Neural-network predictions for known or invented materials

[ML-DFT (r2SCAN)] orthorhombic Sr6Nb2Sn2Se8O7 (space group #33): static dielectric constant ε0 = 15
[ML-r2SCAN and HSE06] monoclinic Yb4Ge3SbO11F7 (space group #15): static dielectric constant ε0 = 11
[ML-DFT (r2SCAN)] trigonal GeSi7C8 (space group #156): static dielectric constant ε0 = 10
[ML-DFT (r2SCAN)] trigonal GdAlTeO6 (space group #163): static dielectric constant ε0 = 12
[ML-DFT (r2SCAN)] triclinic Na4Cu4Si4Ni3RhS16 (space group #2): static dielectric constant ε0 = 11
[ML-DFT (r2SCAN)] cubic Ba3ZrO5 (space group #215): static dielectric constant ε0 = 18
[ML-r2SCAN and r2SCAN+rVV10] Ag2CdSnS4 (space group I-4): static dielectric constant ε0 = 10
[ML-r2SCAN+U and HSE06] Sr2TiGeO6 (space group Fm-3m): static dielectric constant ε0 = 34
[ML-r2SCAN and r2SCAN+rVV10] orthorhombic potassium trisulfide (K2S3) (space group #36): static dielectric constant ε0 = 6.5
[ML-DFT (r2SCAN)] PdHf2O6 (space group P-31c): static dielectric constant ε0 = 21
[ML-r2SCAN+U and HSE06] orthorhombic SrMg2NiF8 (space group #65): static dielectric constant ε0 = 6.5
[ML-DFT (r2SCAN)] orthorhombic lead bismuth oxyiodide (PbBiO2I) (space group #63): static dielectric constant ε0 = 32
[ML-hybrid DFT (HSE06)] trigonal MgZnCaO3 (space group #156): static dielectric constant ε0 = 11
[ML-r2SCAN and PBEsol+U] triclinic PuCr2Ag2PbS8 (space group #2): static dielectric constant ε0 = 23
[ML-DFT (r2SCAN)] Li2CaGeO4 (space group Pc): static dielectric constant ε0 = 7
[ML-r2SCAN+rVV10 and HSE06] monoclinic Cs8NaLi3Al4Cl24 (space group #5): static dielectric constant ε0 = 6.5